Estimates from a network trained on simulations for possibly hypothetical materials (not first-principles results)

| Compound | Symmetry | Case | Method | Remark | Result |
|---|---|---|---|---|---|
| Nd2Ir2O7 | Pnnm | (010) surface | ML-r2SCAN | - | surface energy 1.47 J/m² |
| Li2LaCu9 | P4/mbm | - | ML-r2SCAN | - | energy of formation -0.07 eV per atom |
| Zn2SiS4 | I-42m, No. 121 | neutral S vacancy, S-rich growth conditions | ML-r2SCAN | - | defect formation energy 3.19 eV |
| La3Ni2Ge3 | Cmcm | (130) surface | ML-r2SCAN | - | surface energy 0.93 J/m² |
| K3VGa8Cu4S16 | P-1, No. 2 | - | ML-r2SCAN | - | electronic permittivity by r2SCAN 5.69 |
| BiPmO3 | R3c | Pm and Bi on each other's sites, charge: 0 | ML-r2SCAN | - | energy to exchange two nearby atoms 0.28 eV |
| ZnNi2F6 | I-42d, No. 122 | (101) facet, from the bulk band edges | ML-HSE06 | - | ionization potential 9.35 eV |
| crystalline TaHfC2 on amorphous HfO2 | - | - | ML-r2SCAN | a learned potential made the glass; this method failed a lab check | effective work function 3.88 eV |
| V3Ir contact to BP (110) | - | - | ML-r²SCAN with HSE06 band edges | this method failed a lab check | electron barrier 1.28 eV |
| crystalline MoSb on amorphous Al2O3 | - | - | ML-r2SCAN | a learned potential made the glass; this method failed a lab check | effective work function 4.52 eV |
| Ca2Co2In | Immm, No. 71 | - | ML-r2SCAN | - | plasma frequency 2.91 eV |
| InP/InAsP (P content 25%), (110) orientation, at the in-plane lattice constant of MgSe | - | - | ML-HSE06 with spin–orbit coupling | this method failed a lab check | electron barrier from the first layer into the second -0.27 eV |